At the ML-r2SCAN+U level, hexagonal Cu3In2CrO6 (space group P6_3/mcm, no. 193) (at 300 kelvin) shows a k_L (no isotope scattering) of 24.7 W/mK.

According to ML-r²SCAN, Cs2AsP2 (space group Fmmm) has a directionally averaged lattice thermal conductivity κ_l at 300 K for a monoisotopic composition (Peierls–Boltzmann equation, r2SCAN) of 0.58 W/mK.

At the ML-r²SCAN level, monoclinic Sr2Ca4Zn3S3O18 (space group P2_1/c, no. 14) shows a directionally averaged lattice thermal conductivity κ_l at 300 K for a monoisotopic composition (Peierls–Boltzmann equation, r2SCAN) of 1.27 W/mK.

According to ML-r2SCAN+U, spinel Ni2GeO4 (at 300 kelvin) has a k_L (no isotope scattering) of 40 W/mK.

According to ML-r2SCAN+U, orthorhombic HoRuO3 (space group Pnma, no. 62) (at 300 kelvin) has a k_L (no isotope scattering) of 5.7 W/mK.

At the ML-r²SCAN level, cubic Ba2InVO6 (space group Fm-3m, no. 225) (at 300 kelvin) shows a k_L (no isotope scattering) of 4.6 W/mK.

According to ML-r²SCAN, triclinic ordered Ba0.75Ca0.25ZrBi2S6 (space group P-1, no. 2) (at 300 kelvin) has a k_L (no isotope scattering) of 0.89 W/mK.

At the ML-r²SCAN level, BaMg2Cl6 (space group P-31m) shows a directionally averaged lattice thermal conductivity κ_l at 300 K for a monoisotopic composition (Peierls–Boltzmann equation, r2SCAN) of 1.49 W/mK.